Estimates from a network trained on simulations:

BeTiN₂ in Pna2₁, no. 33 by ML-HSE06 with spin-orbit coupling where it matters, over all directions -> electron effective mass 1.14 electron masses